Crystal, Symmetry, System, Theory, Remark, Result
amorphous As71Al23Ti6 oxide, -, -, an ML model of a learned potential, -, mass density 3.34 g/cm^3
NaAgMgF4, Imma, -, ML-DFT-r2SCAN, -, predicted electronic band gap 2.70 eV
ZrMoO5, Pnma, -, ML-DFT-r2SCAN, -, heat of formation -2.74 eV atom⁻¹
Ba₃ThCo₄Ge₃ (101), "Fmm2, no. 42", -, ML-DFT-r2SCAN, -, surface energy 0.71 J m-2
"β-Ga₂O₃/β-In₀.₅Al₀.₅GaO₃ interface, strained to β-In₀.₂₅Ga₁.₇₅O₃ (010)", -, -, an ML model of a dielectric-dependent hybrid+SOC, this method failed a lab check, electron barrier from β-Ga₂O₃ into β-Al₀.₅In₀.₅GaO₃ -0.02 eV
monoclinic Al₂O₃(100)/monoclinic GdNbO₄(110), -, -, ML-r²SCAN+rVV10 with HSE06 band edges, 4f levels left out, hole barrier from Al₂O₃ into GdNbO₄ -0.38 eV
amorphous Si30Se70, -, -, ML-r²SCAN+rVV10, a learned potential made the glass, mass density 3.32 g/cm^3
In₅Tl₂Al₅TeO₁₇, "P1, no. 1", -, ML-DFT-HSE06, -, predicted electronic band gap 2.34 eV
Au₂CdSiSe₄, "I4̄2m, no. 121", -, ML-DFT-r2SCAN, -, r2SCAN electronic dielectric constant 9.1
amorphous La₂₇.₆Bi₁₂.₄O₆₀, -, -, ML-DFT-r2SCAN, a learned potential made the glass, static relative permittivity εr 23.8
Sr₂Pt₄GaSi₃, "P4̄m2, no. 115", -, ML-DFT-r2SCAN, -, ħω_p 4.75 eV
monolayer BiOI on AuAl2(111), -, -, ML-r²SCAN+rVV10, -, unrelaxed W_sep 0.34 J m-2
"Al₀.₇₅In₀.₂₅As/In₀.₃₁₂₅Al₀.₀₆₂₅Ga₀.₆₂₅As₀.₈₁₂₅P₀.₁₈₇₅ interface, strained to InP (001)", -, -, ML-HSE06+SOC, this method failed a lab check, hole barrier from In₀.₂₅Al₀.₇₅As into In₀.₃₁₂₅Al₀.₀₆₂₅Ga₀.₆₂₅As₀.₈₁₂₅P₀.₁₈₇₅ -0.33 eV
"(Lu,V)Ox-inserted amorphous SiO₂/HfO₂ (inserted cations: 50% Lu, 50% V)", -, -, ML-DFT-r2SCAN, a learned potential made the glass; this method failed a lab check; the HfO2 is largely crystalline, ΔVth -0.120 V
PaCo₃ (011̄5), "R3̄m, no. 166", -, ML-DFT-r2SCAN, -, E_vac − EF 3.80 eV
C₁₀H₁₀N₄, "P1̄, no. 2", -, ML-DFT-r2SCAN, -, high-frequency dielectric constant ε∞ 3.03
film of largely disordered CaW on Al₂O₃, -, -, ML-DFT-r2SCAN, a learned potential made the glass, rigid work of separation 3.51 J m-2
ZnCO₃, "R3̄c, no. 167", substitutional nitrogen impurity at the oxygen site (N_O), ML-r²SCAN with HSE06 band edges, further charges may be stable, acceptor level (0/-1) above Ev 2.56 eV
Sn₂Mo₂C₃ (311̄), "C2/m, no. 12", -, ML-DFT-r2SCAN, -, E_vac − EF 4.28 eV
polar orthorhombic hafnia-structured HfO₂(210)–Re(0001) interface, -, -, ML-r²SCAN+rVV10 with HSE06 band edges, -, electron barrier height 2.53 eV
orthorhombic Ba₂ZnSb₂(110)/monoclinic NdCuS₂(001), -, -, ML-r²SCAN+rVV10 with HSE06 band edges, 4f levels left out, hole barrier from Ba₂ZnSb₂ into NdCuS₂ 1.53 eV
Ra₃BiRhI₁₂, "Pn3̄m, no. 224", -, ML-DFT-HSE06, -, predicted electronic band gap 1.80 eV
Al₁₂Cr₂ReC₁₂, "P2₁, no. 4", -, ML-DFT-r2SCAN, -, αV/3 at 300 K 4.6 ppm/°C
Sc₄In₄Bi₃Sb₅, "P6₃/mmc, no. 194", -, ML-DFT-r2SCAN, -, modulus of elasticity in shear 27.4 GPa